crystal & symmetry & theory & solar absorptance of an opaque sample [%] \\
\hline
SrHf$_{11}$Zn intermetallic & C2/m & ML-r2SCAN & 40.5 \\